formula & functional & remark & work of separation with slabs frozen at the interface geometry [J m-2] \\
\hline
MgV on amorphous ZrO2 & ML-r2SCAN & a learned potential made the glass & 2.08 \\